Values estimated by a neural network for possibly hypothetical materials (not first-principles results):

ML-r2SCAN predicts that amorphous SiO2/HfO2 with a mixed-oxide dipole layer (75% Tb, 25% Ga) (remark: a learned potential made the glass; this method failed a lab check; the HfO2 is largely crystalline) has a threshold voltage shift of -0.321 V.
ML-r2SCAN gives amorphous SiO2/HfO2 with a mixed-oxide dipole layer (75% Th, 25% P) (remark: a learned potential made the glass; this method failed a lab check; the HfO2 is largely crystalline) a threshold voltage shift of -0.412 V.
ML-r2SCAN gives amorphous SiO2/HfO2 with a mixed-oxide dipole layer (75% Cs, 25% Po) (remark: a learned potential made the glass; this method failed a lab check; the HfO2 is largely crystalline) a threshold voltage shift of -1.936 V.
ML-r2SCAN gives amorphous SiO2/HfO2 with a mixed-oxide dipole layer (75% Ce, 25% Na) (remark: a learned potential made the glass; this method failed a lab check; the HfO2 is largely crystalline) a threshold voltage shift of -0.714 V.
ML-r2SCAN predicts that amorphous SiO2/HfO2 with a mixed-oxide dipole layer (75% Te, 25% Ba) (remark: a learned potential made the glass; this method failed a lab check; the HfO2 is largely crystalline) has a threshold voltage shift of -0.987 V.
ML-r2SCAN predicts that amorphous SiO2/HfO2 with a mixed-oxide dipole layer (75% Yb, 25% Be) (remark: a learned potential made the glass; this method failed a lab check; the HfO2 is largely crystalline) has a threshold voltage shift of -0.227 V.
ML-r2SCAN predicts that amorphous SiO2/HfO2 with an oxide layer of 50% Ho and 50% Yb (remark: a learned potential made the glass; this method failed a lab check; the HfO2 is largely crystalline) has a threshold voltage shift of -0.318 V.
ML-r2SCAN predicts that amorphous SiO2/HfO2 with an oxide layer of 50% Ac and 50% U (remark: a learned potential made the glass; this method failed a lab check; the HfO2 is largely crystalline) has a threshold voltage shift of -0.335 V.
ML-r2SCAN gives amorphous SiO2/HfO2 with a mixed-oxide dipole layer (75% Ac, 25% Te) (remark: a learned potential made the glass; this method failed a lab check; the HfO2 is largely crystalline) a threshold voltage shift of -0.653 V.
ML-r2SCAN predicts that SiO2/HfO2 (amorphous, oxide dipole layer with La/W = 50/50, La + W dose: 10.9×10¹⁴ atoms/cm²) (remark: a learned potential made the glass; this method failed a lab check; the HfO2 is largely crystalline) has a threshold voltage shift of -0.418 V.
ML-r2SCAN gives amorphous SiO2/HfO2 with a mixed-oxide dipole layer (50% Be, 50% Mo) (remark: a learned potential made the glass; this method failed a lab check; the HfO2 is largely crystalline) a threshold voltage shift of -0.020 V.
ML-r2SCAN predicts that amorphous SiO2/HfO2 with an oxide layer of 75% Cs and 25% Ce (remark: a learned potential made the glass; this method failed a lab check; the HfO2 is largely crystalline) has a threshold voltage shift of -1.641 V.
ML-r2SCAN gives amorphous SiO2/HfO2 with a mixed-oxide dipole layer (75% C, 25% Sn) (remark: a learned potential made the glass; this method failed a lab check; the HfO2 is largely crystalline) a threshold voltage shift of -0.418 V.
ML-r2SCAN gives amorphous SiO2/HfO2 with an oxide layer of 50% Eu and 50% P (remark: a learned potential made the glass; this method failed a lab check; the HfO2 is largely crystalline) a threshold voltage shift of -0.412 V.
ML-r2SCAN predicts that amorphous SiO2/HfO2 with an oxide layer of 75% Al and 25% Ge (remark: a learned potential made the glass; this method failed a lab check; the HfO2 is largely crystalline) has a threshold voltage shift of 0.176 V.
ML-r2SCAN predicts that amorphous SiO2/HfO2 with a mixed-oxide dipole layer (50% B, 50% Ho) (remark: a learned potential made the glass; this method failed a lab check; the HfO2 is largely crystalline) has a threshold voltage shift of -0.237 V.
ML-r2SCAN predicts that amorphous SiO2/HfO2 with an oxide layer of 75% Mg and 25% W (remark: a learned potential made the glass; this method failed a lab check; the HfO2 is largely crystalline) has a threshold voltage shift of -0.258 V.
ML-r2SCAN gives amorphous SiO2/HfO2 with a mixed-oxide dipole layer (75% Cs, 25% Ho) (remark: a learned potential made the glass; this method failed a lab check; the HfO2 is largely crystalline) a threshold voltage shift of -1.754 V.
ML-r2SCAN gives amorphous SiO2/HfO2 with a mixed-oxide dipole layer (75% Bi, 25% Tb) (remark: a learned potential made the glass; this method failed a lab check; the HfO2 is largely crystalline) a threshold voltage shift of -0.651 V.
ML-r2SCAN predicts that amorphous SiO2/HfO2 with a mixed-oxide dipole layer (75% Ag, 25% Nb) (remark: a learned potential made the glass; this method failed a lab check; the HfO2 is largely crystalline) has a threshold voltage shift of -0.860 V.
ML-r2SCAN predicts that amorphous SiO2/HfO2 with a mixed-oxide dipole layer (75% Ba, 25% Sr) (remark: a learned potential made the glass; this method failed a lab check; the HfO2 is largely crystalline) has a threshold voltage shift of -1.325 V.
ML-r2SCAN gives amorphous SiO2/HfO2 with a mixed-oxide dipole layer (75% Ag, 25% Zr) (remark: a learned potential made the glass; this method failed a lab check; the HfO2 is largely crystalline) a threshold voltage shift of -0.843 V.
ML-r2SCAN gives amorphous SiO2/HfO2 with an oxide layer of 75% Zr and 25% Li (remark: a learned potential made the glass; this method failed a lab check; the HfO2 is largely crystalline) a threshold voltage shift of -0.362 V.
ML-r2SCAN gives amorphous SiO2/HfO2 with an oxide layer of 75% V and 25% Pr (remark: a learned potential made the glass; this method failed a lab check; the HfO2 is largely crystalline) a threshold voltage shift of -0.302 V.